Estimated by a model fitted to DFT

Formula	Space group	System	Theory	Energy barrier for diffusion (excluding formation) [eV]
C	Fd-3m	Ga in interstitial configuration carrying total charge 0, diamond-cubic	surrogate r2SCAN	3.2